Estimates, from a fitted model

compound | ML-estimated volume per atom [Å³]
Sm2PrRbP4O15: 13.5
WGe: 15.2
HfCaTeO6: 13.2
TiFe2Sb: 14.2
SrNaCO3F: 14.3
Sr1.9Y0.18Cl1.1: 37
P2SnAs2N: 20
CsBi4Te5.95Se0.05: 37
CrK4SbS6: 27
MnCsGe2C6O5: 17.9
H7C2SBr0.3Cl0.7N4: 11.3
AgNaTe: 26
cupric selenate: 12.3
Sr3Se3ClTe8: 31
rubidium disilicate: 17.0
TcH4PS4: 16.2
Hf2SrAs2O: 19.9
Be3Na2Si2Se8: 23
Ag3Pr2CsSe5: 27
CrNbZr4Ho4O18: 12.3
MnAg2PbS5: 21
Tb4IrO8: 13.1
AgBaGaO3: 16.8
Ba8Dy12Al10O41: 13.1